Machine-learning estimates, not calculations

{"compound": "orthorhombic hafnium oxide", "space_group": "Pca21", "system": "Ta-for-Hf substitution paired with a P-for-O substitution", "method": "ML-HSE06", "binding energy E_b (positive if bound) for P_O^1- + Ta_Hf^0 → (P_O–Ta_Hf)^1- [eV]": 0.58}
{"compound": "HfZrO4", "space_group": "Pc", "system": "Sb on Hf's site next to Ti on Hf's site, an ordered alloy", "method": "ML-predicted HSE06", "binding energy E_b (positive if bound) for Sb_Hf^1+ + Ti_Hf^1+ → (Sb_Hf–Ti_Hf)^2+ [eV]": 0.02}
{"compound": "4H-silicon carbide", "space_group": "P63mc", "system": "O interstitial defect paired with a Na interstitial defect", "method": "ML-HSE06", "binding energy E_b (positive if bound) for E_F = E_v + E_g/2 [eV]": 0.73}
{"compound": "zinc blende ZnS", "system": "Be interstitial defect paired with a Zr-for-Zn substitution", "method": "ML-estimated HSE06", "binding energy E_b (positive if bound) for Zr_Zn^0 + Be_i^2+ → (Zr_Zn–Be_i)^2+ [eV]": 0.6}
{"compound": "diamond cubic Si", "space_group": "Fd-3m", "system": "Sb on Si's site next to interstitial vanadium (V, which isn't a vacancy)", "method": "estimated HSE06", "binding energy E_b (positive if bound) for Sb_Si^1+ + vanadium_i^1+ → (Sb_Si–vanadium_i)^2+ [eV]": -0.2}
{"compound": "GaAs", "space_group": "F-43m", "system": "F migration by the vacancy mechanism, zinc-blende, on As's site, paired with a vacancy of As, charge -1", "method": "surrogate r2SCAN", "migration barrier [eV]": 2.48}
{"compound": "theta-alumina", "system": "C interstitial defect paired with a F-for-O substitution", "method": "surrogate HSE06", "remark": "shallow levels aren't counted", "(4+/3+) thermodynamic transition level above the valence band edge [eV]": 0.05}
{"compound": "bixbyite indium oxide", "space_group": "Ia-3", "system": "diffusion of interstitial I, singly positive", "method": "surrogate r2SCAN", "migration barrier [eV]": 1.16}
{"compound": "germanium-I", "system": "substitutional Zn paired with substitutional Sn", "method": "estimated HSE06", "remark": "shallow levels aren't counted", "(1-/2-) thermodynamic transition level above the valence band edge [eV]": 0.18}
{"compound": "α-gallium nitride", "system": "O interstitial defect paired with a Sc-for-Ga substitution", "method": "surrogate HSE06", "binding energy E_b (positive if bound) for neutral defects [eV]": 0.56}
{"compound": "alpha-quartz silica", "space_group": "P3221", "system": "C-for-O substitution paired with an Ag-for-Si substitution", "method": "ML-predicted HSE06", "remark": "shallow levels aren't counted", "(1+/1-) thermodynamic transition level below the conduction band edge [eV]": 4.31}
{"compound": "2H-molybdenum disulfide", "space_group": "P63/mmc", "system": "C interstitial defect paired with a Li-for-Mo substitution", "method": "ML-HSE06", "binding energy E_b (positive if bound) for Li_Mo^2- + C_i^1+ → (Li_Mo–C_i)^1- [eV]": 3.28}
{"compound": "zinc-blende GaP", "space_group": "F-43m", "system": "La on Ga's site next to Zn on Ga's site", "method": "ML-estimated HSE06", "binding energy E_b (positive if bound) for La_Ga^0 + Zn_Ga^1- + h⁺ → (La_Ga–Zn_Ga)^0 [eV]": 0.2}
{"compound": "monoclinic zirconia", "system": "P-for-O substitution paired with a Cl-for-O substitution", "method": "estimated HSE06", "binding energy E_b (positive if bound) for Cl_O^1+ + P_O^3+ → (Cl_O–P_O)^4+ [eV]": 0.29}
{"compound": "beta-gallium oxide", "space_group": "C2/m", "system": "native Ga interstitial paired with a P-for-Ga substitution", "method": "surrogate HSE06", "remark": "shallow levels aren't counted", "(3+/1+) thermodynamic transition level above the valence band edge [eV]": 3.44}
{"compound": "cubic calcium fluoride", "space_group": "Fm-3m", "system": "Ca monovacancy paired with an As-for-F substitution", "method": "ML-HSE06", "binding energy E_b (positive if bound) for As_F^0 + V_Ca^2- → (As_F–V_Ca)^2- [eV]": 1.36}
{"compound": "rhombohedral yttrium oxyfluoride", "space_group": "R-3m", "system": "diffusion of interstitial vanadium, singly positive", "method": "ML-predicted HSE06", "migration barrier [eV]": 1.99}
{"compound": "2H-tungsten diselenide", "space_group": "P63/mmc", "system": "S-for-Se substitution paired with a Ge-for-W substitution", "method": "ML-predicted HSE06", "binding energy E_b (positive if bound) for Ge_W^1- + S_Se^0 → (Ge_W–S_Se)^1- [eV]": 0.04}
{"compound": "AlAs", "space_group": "F-43m", "system": "Ca migration by the vacancy mechanism, zinc-blende, on Al's site, paired with a vacancy of Al, charge -4", "method": "ML-estimated r2SCAN", "migration barrier [eV]": 2.14}
{"compound": "sinoite (disilicon dinitride oxide)", "system": "F-for-N substitution paired with a Be-for-Si substitution", "method": "ML-HSE06", "remark": "shallow levels aren't counted", "(0/2-) thermodynamic transition level above the valence band edge [eV]": 4.63}
{"compound": "β-silicon nitride", "space_group": "P63/m", "system": "N monovacancy paired with a Cd-for-Si substitution", "method": "surrogate HSE06", "remark": "shallow levels aren't counted", "(2+/1+) thermodynamic transition level above the valence band edge [eV]": 0.04}
{"compound": "cubic scandium oxide", "system": "Ni-for-Sc substitution paired with a C-for-O substitution", "method": "surrogate HSE06", "binding energy E_b (positive if bound) for C_O^4+ + Ni_Sc^1- → (C_O–Ni_Sc)^3+ [eV]": 3.35}
{"compound": "wurtzite aluminum nitride", "system": "C interstitial defect paired with an Y-for-Al substitution", "method": "ML-predicted HSE06", "remark": "shallow levels aren't counted", "(4+/2+) thermodynamic transition level above the valence band edge [eV]": 0.74}
{"compound": "zinc-blende SiGe", "space_group": "F-43m", "system": "Se on Si's site next to Sn on Ge's site, an ordered alloy", "method": "surrogate HSE06", "remark": "shallow levels aren't counted", "(1+/0) thermodynamic transition level below the conduction band edge [eV]": 0.38}
{"compound": "zinc blende cadmium telluride", "space_group": "F-43m", "system": "vacancy-mediated Ca diffusion on the Cd sublattice, doubly negative", "method": "ML-HSE06", "migration barrier [eV]": 1.27}
{"compound": "diamond (carbon)", "system": "H interstitial defect paired with substitutional Pd", "method": "surrogate HSE06", "binding energy E_b (positive if bound) for Pd_C^0 + H_i^1+ → (Pd_C–H_i)^1+ [eV]": 2.21}
{"compound": "tetragonal rutile tin dioxide", "system": "Zr-for-Sn substitution paired with an Y-for-Sn substitution", "method": "ML-predicted HSE06", "remark": "shallow levels aren't counted", "(1+/0) thermodynamic transition level above the valence band edge [eV]": 0.42}
{"compound": "rutile germanium dioxide", "space_group": "P42/mnm", "system": "N-for-O substitution paired with a Ca-for-Ge substitution", "method": "estimated HSE06", "remark": "shallow levels aren't counted", "(4+/3+) thermodynamic transition level above the valence band edge [eV]": 0.39}
{"compound": "cubic cuprous oxide", "space_group": "Pn-3m", "system": "Mn-for-Cu substitution paired with a La-for-Cu substitution", "method": "estimated HSE06", "binding energy E_b (positive if bound) for La_Cu^1+ + Mn_Cu^0 → (La_Cu–Mn_Cu)^1+ [eV]": 0.5}